Machine-learning estimates, not calculations

formula & theory & remark & W_sep [J/m^2] \\
\hline
monoclinic Nb₆C₅ (021)/tetragonal molybdenum dioxide (100) interface & estimated r2SCAN+rVV10 & - & 2.4 \\
cubic HoRh (110)/orthorhombic strontium hydride (100) interface & estimated r2SCAN+rVV10 & this method failed a lab check: work of separation & 1.5 \\